# Machine-learning estimates for real and hypothetical materials

## Hf2WO7 (P1), Hf and W on each other's sites, charge: 0
ML-r²SCAN results
close anti-site pair energy: 0.79 eV

## NbSb (I4₁md), Sb–Nb antisite pair, charge: 0
ML-r²SCAN results
close anti-site pair energy: 5.04 eV